Estimates, from a fitted model

Each compound, then its ML-estimated linear thermal expansion coefficient [ppm/°C]
Ba₁.₆Sr₀.₄MgB₂O₆ 13.1
CeSnO3 11.4
Mn₀.₉₅Zn₀.₀₅O 12.2
Ba0.13Sr0.87MoO4 12.8
Ca4 Cr3 Gd1 O10 10.5
Ag4 Cl14 Hg1 Re2 22.6
K4Zr2Cl10O (space group I4/mmm) 31.6
La3Al2 (space group P4/mbm) 12.1